Estimated by a model fitted to DFT

- 3C-silicon carbide, $\mathrm{Zn_{i}}$ diffusion, q = 0: ML-predicted r²SCAN migration barrier 1.52 eV
- monoclinic HfO2 [P21/c], F on O's site next to Se on O's site: ML-HSE06 (remark: shallow levels aren't counted) E(+1/-1) - E$_{VBM}$ 5.29 eV
- β-silicon nitride, $\mathrm{Fe_{i}}$ diffusion, q = +2: estimated r²SCAN migration barrier 0.35 eV
- wurtzite gallium nitride [P6$_3$mc], Se-In pair ($\mathrm{Se_{N}}$–$\mathrm{In_{Ga}}$): ML-estimated HSE06 pair binding energy (neutral defects, energy released on pairing) -0.19 eV
- wurtzite ZnO [P63mc], Cl on O's site next to Zr on Zn's site: ML-estimated HSE06 pair binding energy (neutral defects, energy released on pairing) -1.27 eV
- c-silicon, H-Se pair ($\mathrm{H_{i}}$–$\mathrm{Se_{Si}}$): estimated HSE06 pair binding energy (p-type limit, E$_F$ = E$_v$, energy released on pairing) 0.33 eV
- α-Al2O3 [R-3c], F on O's site next to Ta on Al's site: surrogate HSE06 pair binding energy (neutral defects, energy released on pairing) 1.8 eV
- bixbyite indium oxide, $\mathrm{Hf_{i}}$ diffusion, q = +2: estimated r²SCAN migration barrier 2.01 eV
- 2H-aluminum nitride, C-As pair ($\mathrm{C_{i}}$–$\mathrm{As_{N}}$): estimated HSE06 pair binding energy (n-type limit, E$_F$ = E$_c$, energy released on pairing) 0.49 eV
- InGaZnO4 [P2/m], Al migration by the interstitial mechanism, ordered crystalline, charge +1: surrogate r²SCAN migration barrier 1.2 eV
- monoclinic gallium oxide, vacancy-Li pair ($\mathrm{V_{Ga}}$–$\mathrm{Li_{Ga}}$): ML-estimated HSE06 (remark: shallow levels aren't counted) E(0/-1) - E$_{VBM}$ 1.77 eV
- α-quartz silica, K-As pair ($\mathrm{K_{Si}}$–$\mathrm{As_{Si}}$): surrogate HSE06 pair binding energy (neutral defects, energy released on pairing) 4.54 eV
- m-zirconia, Re-Al pair ($\mathrm{Re_{Zr}}$–$\mathrm{Al_{Zr}}$): ML-predicted HSE06 pair binding energy (($\mathrm{Al_{Zr}}$-$\mathrm{Re_{Zr}}$)[-3] formed from $\mathrm{Al_{Zr}}$[-1] + $\mathrm{Re_{Zr}}$[-2], energy released on pairing) -0.16 eV
- alpha-quartz GeO2 [P3121], Ti on Ge's site next to Ti on Ge's site: estimated HSE06 (remark: shallow levels aren't counted) E(+1/0) - E$_{VBM}$ 0.6 eV
- C [Fd-3m], Ga on C's site next to interstitial Fe: ML-HSE06 pair binding energy (($\mathrm{Ga_{C}}$-$\mathrm{Fe_{i}}$)[0] formed from $\mathrm{Ga_{C}}$[-1] + $\mathrm{Fe_{i}}$[+1], energy released on pairing) 1.66 eV
- HZO (HfZrO$_4$) [Pc], N-Ca pair ($\mathrm{N_{O}}$–$\mathrm{Ca_{Zr}}$), ordered alloy structure: estimated HSE06 pair binding energy (($\mathrm{Ca_{Zr}}$-$\mathrm{N_{O}}$)[+2] formed from $\mathrm{Ca_{Zr}}$[-2] + $\mathrm{N_{O}}$[+4], energy released on pairing) 2.13 eV